{"formula": "Ir(001)/CoSi2(111) (fluorite type)", "xc": "ML-r2SCAN+rVV10", "remark": "this method failed a lab check", "ideal work of separation (W_sep) [J/m^2]": 5.0}
{"formula": "CuPd(110)/Ru-terminated RuSi(111) (caesium chloride type)", "xc": "ML-r2SCAN+rVV10", "remark": "this method failed a lab check", "ideal work of separation (W_sep) [J/m^2]": 3.5}
{"formula": "Zn(0001)/LaPO4(001) (monazite type)", "xc": "ML-r2SCAN+rVV10", "remark": "this method failed a lab check", "ideal work of separation (W_sep) [J/m^2]": 0.5}
{"formula": "Ru(0001)/PtSi(210) (MnP type)", "xc": "ML-r2SCAN+rVV10", "remark": "this method failed a lab check", "ideal work of separation (W_sep) [J/m^2]": 3.6}
{"formula": "Ta(110)/SrVO3(110) (cubic perovskite type)", "xc": "ML-r2SCAN+rVV10", "remark": "this method failed a lab check", "ideal work of separation (W_sep) [J/m^2]": 2.8}
{"formula": "Pd(111)/CaO(001) (rock salt type)", "xc": "ML-r2SCAN+rVV10", "remark": "this method failed a lab check", "ideal work of separation (W_sep) [J/m^2]": 1.1}
{"formula": "Sn(100)/InTaO4(010) (wolframite type)", "xc": "ML-r2SCAN+rVV10", "remark": "this method failed a lab check", "ideal work of separation (W_sep) [J/m^2]": 0.7}
{"formula": "Ru(0001)/SnO2(100) (rutile type)", "xc": "ML-r2SCAN+rVV10", "remark": "this method failed a lab check", "ideal work of separation (W_sep) [J/m^2]": 2.2}